At the ML-r2SCAN+rVV10 level, zinc metasilicate (110) [C2/c] on palladium(100) [Fm-3m], coincidence cell 4 (remark: this method failed a lab check) shows a work of separation of 1.39 J/m2. At the ML-r²SCAN level, the (010) surface plane of triclinic Rb4CuHf2O7 (space group P-1) (from the bulk band edges) shows an E_vac − E_VBM of 2.84 eV. At the ML-r²SCAN level, crystalline Lu3SrC4 on top of a-Al2O3, with 4.5 interfacial O atoms per nm² (remark: a learned potential made the glass; this method failed a lab check) shows an effective work function (EWF) of 3.33 eV. At the ML-r²SCAN level, the (11-20) surface plane of rhombohedral AgInO2 (space group R-3m) (from the bulk band edges) shows an E_vac − E_VBM of 5.18 eV. According to ML-r2SCAN+U, triclinic KRb2NaCu2O8 (space group P1) has an electron effective mass of 5.4 mₑ. At the ML-HSE06 level, Gd(SeO3)F (space group P21/m) shows a high-frequency relative permittivity of 2.77. At the ML-r²SCAN level, MoN on AlGaSb2(001) shows an interfacial energy per unit area (γ_int) of -2.89 J/m2. According to ML-r²SCAN, crystalline NbCu on top of a-HfO2 (remark: a learned potential made the glass) has a work of adhesion W_ad for rigid separation of 2.84 J/m2. At the ML-r2SCAN+rVV10 level, melt-quenched amorphous Si0.64Y0.3B0.06O1.82 (remark: a learned potential made the glass) shows a dens. of 3.23 g/cm^3. At the ML-r2SCAN+rVV10 with HSE06 band edges level, hafnium oxide (100) [P42/nmc] on a dicalcium germanide (001) [Pnma] substrate shows an E_v(HfO2) - E_v(Ca2Ge) of -4.93 eV. At the ML-HSE06 level, an Y_i center in rhombohedral Y3InS6 (space group R-3) (remark: further charges may be stable) shows an E(0/1−) - E_VBM of 2.83 eV. According to ML-r²SCAN, orthorhombic RaMoO4 (space group Cmcm) has a static dielectric constant of 9.3. At the ML-r2SCAN with HSE06 band edges level, a F_O center in monoclinic RbSc3O5 (space group C2/m) (optimal growth conditions for forming the defect) (remark: further charges may be stable) shows a formation energy for E_F in the middle of the band gap of -1.05 eV. At the ML-r2SCAN+rVV10 level, indium monoselenide monolayer supported on tantalum nitride (110) shows a work of adhesion W_adh for rigid separation of 4.00 J/m2. According to ML-r2SCAN+rVV10, Sc5Ge3(10-10) [P63/mcm] on lanthanum oxide (110) [Ia-3] (remark: this method failed a lab check) has a work of separation of 1.88 J/m2. At the ML-r2SCAN+rVV10 on a learned potential's paths level, Ag diffusion via vacancies in tetragonal CaLa2TbAg3Te3Se4 (space group P-4m2) (ion charge: 1, path: the easiest) shows a migration barrier of 0.46 eV. According to ML-r²SCAN, triclinic RbNa2LiH4 (space group P-1) has a modulus of rigidity (G) of 11.5 GPa. At the ML-r2SCAN+rVV10 level, tin(100) [I41/amd] on vanadium phosphide (10-10) [P63/mmc] (remark: this method failed a lab check) shows a work of separation of 1.30 J/m2. At the ML-r²SCAN level, CuOs on amorphous ZrO2 with 2 O/nm² between them (remark: a learned potential made the glass) shows a work of adhesion W_ad for rigid separation of 2.28 J/m2. At the ML-r2SCAN+rVV10 level, the (110) surface plane of tetragonal Ca5Y8Zn4O21 (space group I4/m) shows an E_vac − E_VBM of 4.81 eV. At the ML-r²SCAN level, the (10-11) surface plane of hexagonal Mo4O3 (space group P63/mmc) shows a surface formation energy of 1.81 J/m2. According to ML-RPBE, the (10-11) surface plane of hexagonal Co6As (space group P63/m) has a RPBE ΔE_ads(*N) of -0.28 eV. At the ML-r2SCAN with HSE06 band edges level, the VPt3/cadmium telluride (001) contact (remark: this method failed a lab check) shows an n-type barrier height of 0.56 eV. At the ML-r²SCAN level, triclinic Sr3USc2P6 (space group P-1) shows a bulk modulus K of 68 GPa.